Within ML-r²SCAN, amorphous Si0.83Mg0.11Ti0.06OxNy (N/(N+O) = 0.09) (remark: a learned potential made the glass) is found to have a formation energy per atom (ΔE_f) of -2.72 eV per atom.
the 4H-SiC–Ga0.9Zr0.1O1.13N0.28 interface was studied in ML-r2SCAN with hybrid band edges (remark: a learned potential made the glass; this method failed a lab check), where its electron tunneling barrier equals -0.95 eV.
Within ML-r²SCAN, Co15AgB16 (Cm) is found to have a shear modulus of 138 GPa.
Th3Si58Te3S2 (P4mm) was studied in ML-r²SCAN, where its intraband plasma frequency equals 1.62 eV.
NaDyS2 (R-3m) was studied in ML-HSEsol, where its electronic dielectric constant equals 4.69.
bilayer Ti5P2Te4 was studied in ML-r2SCAN+rVV10 (remark: this method failed a lab check), where its work of separation equals 0.379 J/m^2.
Within ML-r2SCAN and PBEsol+U, Ac6LaAl7Mo3O30 (P312) is found to have a static k value of 26.1.
Within ML-r2SCAN+rVV10, a Li6Ba2Mg(31-1) slab (C2/m) is found to have a WF of 2.74 eV.
KMn2Mo2O10H3 (Cc) was studied in ML-HSE, where its electronic dielectric constant equals 3.25.
bilayer FeBr2 was studied in ML-r2SCAN+rVV10 (remark: this method failed a lab check), where its work of separation equals 0.214 J/m^2.
YCu5 on O-terminated diamond(001) was studied in ML-r²SCAN, where its interface energy equals -4.24 J/m^2.
Within ML-r2SCAN+rVV10, potassium disilicate (P2/c) is found to have a predicted band gap of 5.05 eV.
amorphous Ge16Te72Se12 was studied in ML-r²SCAN (remark: a learned potential made the glass), where its low-frequency dielectric constant equals 26.4.
Within ML-r2SCAN+U, Rb2FeCl2F2 (C2/m) is found to have a m_e* of 1.62 m0.
Ag2MgGeTe4 (I-42m) (temperature: 300) was studied in ML-r²SCAN, where its directionally averaged lattice thermal conductivity κ_l at 300 K for a monoisotopic composition (Peierls–Boltzmann equation, r2SCAN) equals 1.14 W/m-K.
a ZrSiSe(001)/SnO(001) stack was studied in ML-r2SCAN+rVV10 with HSE06 band edges (remark: this method failed a lab check), where its electron Schottky barrier equals 0.16 eV.